# Predictions of a model fitted to DFT

## GaZn3Cu4 (space group #123)
ML-r2SCAN, quasi-harmonic to first order results
direction-averaged linear expansion coefficient αL(300 K) computed with the r2SCAN functional: 19.4 10⁻⁶/K

## ZrRb2SiO5 (space group #63)
ML-DFT-r2SCAN results
bulk modulus B: 84 GPa

## 2L-NbZnTe3
ML-r2SCAN+rVV10 results
remark: this method failed a lab check
ideal work of separation: 0.339 J m⁻²

## Ca2BiSe2(AsSe4) (space group P63mc), (20-23) surface
ML-r2SCAN+rVV10 results
ionisation energy: 5.19 eV

## Al3Zr7Y12Si9C6 (space group #146)
ML-DFT-PBEsol results
bulk resistivity at room temperature: 128 μΩ cm

## Zn5Pt8Mg12 (space group #160), neutral platinum vacancy defect (v(Pt)), Pt-rich limit
ML-DFT-r2SCAN results
formation energy: 0.51 eV

## In0.375Ga0.625As/In0.875Ga0.125As interface, (001) orientation, at the in-plane lattice constant of In0.375Al0.625As
ML-HSE06 with spin–orbit coupling results
remark: this method failed a lab check
valence band lineup (In0.375Ga0.625As measured from In0.875Ga0.125As): -0.14 eV

## Sn3(AsO4)2·8H2O (space group #12)
ML-r2SCAN+rVV10 results
remark: without LO-TO splitting
highest optical phonon frequency at Γ: 3775 cm-1